Task: estimate the ML-r²SCAN result for tetragonal Y5BSe4 (I4/m, tetragonal).
Answer: predicted band gap 0.0 eV

Q: What does ML-r²SCAN give for tetragonal SrY8P2Pd (I4/mmm, tetragonal)?
A: The predicted band gap is 0.0 eV.

Q: What does ML-r²SCAN+U give for rhombohedral NiIn3O6 (R-3, rhombohedral)?
A: The predicted band gap is 0.7 eV.

Task: estimate the ML-r²SCAN+U result for orthorhombic Ti6V6SiO29 (Cmmm, orthorhombic).
Answer: predicted band gap 1.8 eV